Machine-learning estimates for real and hypothetical materials (not calculations).

formula & symmetry & method & energy offset between the first and second valence bands [eV] \\
\hline
Ca3TiO5 & I4/mcm & ML-r2SCAN & 0.039 \\
Hg(VF$_6$)Cl & No. 5 & ML-r²SCAN+rVV10 & 0.229 \\
ScHI2 & P63/mmc & ML-r²SCAN+rVV10 & 0.241 \\
rhombohedral RbK(BH4)2 & No. 166 & ML-r2SCAN & 0.008 \\
ZnSiAs$_2$ & No. 122 & ML-r2SCAN & 0.045 \\
NiPd$_3$S$_2$Br$_3$F & No. 76 & ML-r²SCAN+rVV10 & 0.011 \\
Cs$_2$POF$_5$ & No. 107 & ML-r2SCAN & 0.004 \\
BaSrBi$_4$S$_8$ & No. 70 & ML-r2SCAN & 0.034 \\
Rb$_2$CaMg$_3$Co$_2$H$_{16}$ & No. 2 & ML-r2SCAN & 0.010 \\
Ba$_2$ZnSbAs & No. 11 & ML-r²SCAN+rVV10 & 0.518 \\
Cs3Rb5Te3O3 & P-3m1 & ML-r²SCAN+rVV10 & 0.003 \\
RbKCa$_2$As$_2$ & No. 99 & ML-r²SCAN+rVV10 & 0.003 \\
Ca$_2$RhSO$_6$ & No. 166 & ML-r2SCAN & 0.346 \\
CsRbBi$_2$Se$_4$ & No. 5 & ML-r²SCAN+rVV10 & 0.275 \\
LiCo$_2$CuC$_8$O$_{16}$ & No. 141 & ML-r2SCAN & 0.003 \\
Y$_3$SbO$_3$ & No. 12 & ML-r2SCAN & 0.111 \\
C$_6$H$_4$Cr$_2$O & No. 14 & ML-r²SCAN+rVV10 & 0.000 \\
BaRuSbO6 & P312 & ML-r2SCAN & 0.058 \\
BaMgSn2As4 & I-4 & ML-r2SCAN & 0.505 \\
Au$_3$VTe$_2$Se$_2$ & No. 35 & ML-r²SCAN+rVV10 & 0.053 \\
Ag$_2$HgGe$_2$Au$_2$S$_7$ & No. 15 & ML-r2SCAN & 0.062 \\
Sr$_2$YInTe$_5$ & No. 36 & ML-r²SCAN+rVV10 & 0.003 \\
Y$_2$Te$_3$ & No. 11 & ML-r²SCAN+rVV10 & 0.079 \\
BiInO$_3$ & No. 62 & ML-r2SCAN & 0.000 \\